Ga (010)/polar orthorhombic hafnia-type HfO$_{2}$ (100); ML-r²SCAN+rVV10 (remark: this method failed a lab check); ideal work of separation: 0.88 J/m^2
Mg (0001)/Nb$_{2}$C (01−11); ML-r²SCAN+rVV10 (remark: this method failed a lab check); ideal work of separation: 2.26 J/m^2
RuAl (110)/PtCoO$_{2}$ (11−20); ML-r²SCAN+rVV10 (remark: this method failed a lab check); ideal work of separation: 3.10 J/m^2
NiAl(110) on TaN(10−11) (ε-TaN structure); ML-r²SCAN+rVV10 (remark: this method failed a lab check); ideal work of separation: 2.79 J/m^2
Tl (0001)/Ti-terminated Ti$_{2}$SC (0001); ML-r²SCAN+rVV10 (remark: this method failed a lab check); ideal work of separation: 2.44 J/m^2
Nb (110)/VN (110); ML-r²SCAN+rVV10 (remark: this method failed a lab check); ideal work of separation: 4.39 J/m^2
AgMg (110)/CaO (001); ML-r²SCAN+rVV10 (remark: this method failed a lab check); ideal work of separation: 0.71 J/m^2
Li(110) on ZnF2(100) (rutile structure); ML-r²SCAN+rVV10 (remark: this method failed a lab check); ideal work of separation: 2.12 J/m^2
Hf (0001)/YTaO$_{4}$ (010); ML-r²SCAN+rVV10 (remark: this method failed a lab check); ideal work of separation: 1.93 J/m^2
Ag (001)/CaMoO$_{4}$ (112); ML-r²SCAN+rVV10 (remark: this method failed a lab check); ideal work of separation: 0.58 J/m^2
CuAu(101) on TiSi2(111) (C49 structure); ML-r²SCAN+rVV10 (remark: this method failed a lab check); ideal work of separation: 2.35 J/m^2
Cr (110)/ZrN (001); ML-r²SCAN+rVV10 (remark: this method failed a lab check); ideal work of separation: 2.76 J/m^2
K (110)/C49-type TiSi$_{2}$ (010); ML-r²SCAN+rVV10 (remark: this method failed a lab check); ideal work of separation: 0.94 J/m^2
Ru (0001)/MgF$_{2}$ (100); ML-r²SCAN+rVV10 (remark: this method failed a lab check); ideal work of separation: 0.50 J/m^2
Cd (0001)/ZrSi (210); ML-r²SCAN+rVV10 (remark: this method failed a lab check); ideal work of separation: 1.47 J/m^2
NiAl (110)/NaF (110); ML-r²SCAN+rVV10 (remark: this method failed a lab check); ideal work of separation: 0.72 J/m^2
In (101)/Pt$_{2}$Si (101); ML-r²SCAN+rVV10 (remark: this method failed a lab check); ideal work of separation: 2.09 J/m^2
Mo(110) on CaMoO4(112) (scheelite structure); ML-r²SCAN+rVV10 (remark: this method failed a lab check); ideal work of separation: 1.49 J/m^2
Al3Sc(111) on LiGaO2(010) (β-NaFeO2 structure); ML-r²SCAN+rVV10 (remark: this method failed a lab check); ideal work of separation: 1.68 J/m^2
NiAl (110)/Pt$_{2}$Si (100); ML-r²SCAN+rVV10 (remark: this method failed a lab check); ideal work of separation: 3.19 J/m^2
Rh (111)/MoB (110); ML-r²SCAN+rVV10 (remark: this method failed a lab check); ideal work of separation: 4.61 J/m^2
Ru (0001)/Ta$_{3}$N$_{5}$ (110); ML-r²SCAN+rVV10 (remark: this method failed a lab check); ideal work of separation: 2.34 J/m^2
CoAl (110)/SrHfO$_{3}$ (001); ML-r²SCAN+rVV10 (remark: this method failed a lab check); ideal work of separation: 1.53 J/m^2
CuZn (110)/rutile-type GeO$_{2}$ (100); ML-r²SCAN+rVV10 (remark: this method failed a lab check); ideal work of separation: 0.67 J/m^2